Estimates for ideal, clean interfaces

{"compound": "I4/mmm WSi2 (001) deposited on Fm-3m Cu (111)", "method": "ML-predicted r2SCAN+rVV10", "work of separation [J/m²]": 3.36}
{"compound": "I41md NbAs (103) deposited on Pm-3m PrMg (110)", "method": "ML-predicted r2SCAN+rVV10", "work of separation [J/m²]": 2.26}
{"compound": "Fd-3m LiGa (111) deposited on Im-3m Na (111)", "method": "ML-predicted r2SCAN+rVV10", "work of separation [J/m²]": 0.72}
{"compound": "Fm-3m ThN (111) deposited on P-3m1 La2O2Se (01-11)", "method": "ML-predicted r2SCAN+rVV10", "remark": "this method failed a lab check: work of separation", "work of separation [J/m²]": 1.3}
{"compound": "P4/mmm MnIr (110) deposited on P-3m1 Nd2O3 (01-11)", "method": "ML-predicted r2SCAN+rVV10", "remark": "this method failed a lab check: work of separation", "work of separation [J/m²]": 1.84}
{"compound": "Pmn21 TaIrTe4 (001) deposited on I4/mmm Pa (110)", "method": "ML-predicted r2SCAN+rVV10", "work of separation [J/m²]": 1.51}
{"compound": "P6/mmm LaGa2 (10-12) deposited on Pm-3m CsPbBr3 (100)", "method": "ML-predicted r2SCAN+rVV10", "remark": "this method failed a lab check: work of separation", "work of separation [J/m²]": 1.29}
{"compound": "Fd-3m Bi2Ir2O7 (111) deposited on C2/m TaTe2 (20-1)", "method": "ML-predicted r2SCAN+rVV10", "work of separation [J/m²]": 1.14}
{"compound": "P63/mmc CuS (0001) deposited on I4/mmm HfH2 (112)", "method": "ML-predicted r2SCAN+rVV10", "work of separation [J/m²]": 2.6}
{"compound": "P6/mmm LaGa2 (10-12) deposited on Imma BaAg2 (112)", "method": "ML-predicted r2SCAN+rVV10", "work of separation [J/m²]": 1.47}
{"compound": "CoAl(110) on ZnO(10−10) (wurtzite structure)", "method": "ML-predicted r2SCAN+rVV10", "remark": "this method failed a lab check: a work of adhesion's change between two substrates", "work of separation [J/m²]": 1.64}
{"compound": "R-3m LaCuO2 (01-12) deposited on F-43m TiNiSn (100)", "method": "ML-predicted r2SCAN+rVV10", "work of separation [J/m²]": 1.42}
{"compound": "I41/a BaMoO4(001) on Pm-3m CsCl(100)", "method": "ML-predicted r2SCAN+rVV10", "work of separation [J/m²]": 0.57}
{"compound": "P6/mmm LaGa2 (0001) deposited on Fd-3m LaRu2 (100)", "method": "ML-predicted r2SCAN+rVV10", "work of separation [J/m²]": 2.9}
{"compound": "P6/mmm NbAu2 (10-10) deposited on Fm-3m HoN (100)", "method": "ML-predicted r2SCAN+rVV10", "remark": "this method failed a lab check: work of separation", "work of separation [J/m²]": 3.02}
{"compound": "P-6m2 NbN(10-12) on P-6m2 WN(10-10)", "method": "ML-predicted r2SCAN+rVV10", "work of separation [J/m²]": 3.7}